# Predictions of a model fitted to DFT for materials that may not exist

- FeIr5V4 [P4/mmm, no. 123]: ML-r²SCAN (remark: without LO-TO splitting) highest zone-center phonon 286 cm⁻¹
- Lu6O12W [R-3, no. 148]: ML-r2SCANh (remark: without LO-TO splitting) highest zone-center phonon 829 cm⁻¹